# ML estimates for materials that may not exist

ML-r2SCAN+rVV10 predicts that CaV2F12 [P-1] has a heat of formation with spin-orbit effects included of -3.2 eV atom⁻¹.

ML-r2SCAN predicts that Nb2Cu5Pd3Rh3Au [Cm] has a heat of formation with spin-orbit effects included of -0.2 eV atom⁻¹.

ML-r2SCAN gives Pr2AsO5F [P21/c] a heat of formation with spin-orbit effects included of -3.0 eV atom⁻¹.

ML-r2SCAN gives Ti2Zn2Co4Ir3Rh [Pm] a heat of formation with spin-orbit effects included of -0.4 eV atom⁻¹.